Properties predicted by machine learning for known or invented materials (not simulated directly).

ML-HSE06 gives S-site I in InS (R3m) (remark: further charges may be stable) a (+/0) defect level above the top of the valence band of 1.58 eV.